Estimates from a network trained on simulations for materials that may not exist (not simulated directly):

With ML-r²SCAN+U+rVV10, we obtain for Tl2VBr5Cl (space group Fmm2, no. 42) a predicted band gap E_g of 0.59 eV.
With ML-r²SCAN+rVV10, we obtain for Rb2CaGeBr6 (space group Fm-3m, no. 225) a hole effective mass of 1.18 m_e.
Calculations on Sr2MnTaO6 (space group C2/m, no. 12) with ML-HSE yield a predicted band gap E_g of 2.45 eV.
With ML-r²SCAN+rVV10, we obtain for Sc2In2Sn5Pd4Rh (space group Cmm2, no. 35) an E_form of -0.62 eV per atom.